Estimates, from a fitted model

Columns: ML-estimated thermal conductivity [W/(m K)]; ML-estimated shear modulus [gigapascals]; ML-estimated highest phonon frequency [cm⁻¹]; ML-estimated enthalpy of formation [eV/atom]
CaP3: 3.48, 32, 483, -0.70
CaZn2As2O8: 1.95, 26, 920, -2.00
LiBiSeO: 1.07, 27, 507, -1.19
CsEu2H2Br3: 1.30, 12, 598, -1.69
Nd2Ge2O7: 2.21, 56, 843, -2.90
Tl3NbSe4: 0.347, 8, 284, -0.58
Cd0.95Be0.05SnSb2 (I-42d): 2.36, 19, 298, -0.04
Ba7Sn3Te15Se3: 0.54, 15, 197, -1.17
GaSi9N13: 26.9, 120, 1085, -1.21
BiCuSeGe: 1.67, 19, 237, -0.14
Cs3SbSe4: 0.56, 5.3, 245, -1.04
YCs(CO3)2: 1.77, 21, 1482, -2.39
LiCd4Sb3 (P63/mmc): 1.43, 13, 215, -0.21
KAl6TlNi3O14: 3.92, 64, 853, -2.61
AsNaNiS4: 1.89, 14, 435, -0.54
Yb0.98LiEr0.02F4: 2.93, 40, 535, -3.95
Zn0.46Be0.54S: 12.7, 47, 573, -1.12
Li2Hf2P3O12: 3.75, 51, 1190, -3.04
Si0.94Ti0.06F4: 3.03, 12, 947, -3.33
AlI3F6: 1.37, 12, 682, -1.98
MnTe3As: 1.62, 16, 235, -0.26
Zr0.53Ti0.47CoSb: 11.7, 78, 270, -0.71
LiAl0.85Lu0.15F4 (I41/a): 4.14, 38, 666, -3.78
MgSnAs2: 5.6, 24, 300, -0.37
SrFe2S4: 2.69, 18, 418, -1.07
EuAgSn: 1.94, 29, 154, -0.59
Bi2.6B0.4ClO4: 0.83, 24, 974, -1.48
In3P4 (Pnnm): 4.34, 31, 385, -0.27
Eu3Ga2Fe8As26: 2.66, 73, 318, -0.42
BLa3Sb3: 1.48, 34, 431, -1.07
LiY0.56Lu0.44F4 (I41/a): 4.31, 37, 481, -4.05
BaZnHg2GeSb4: 0.76, 21, 218, -0.29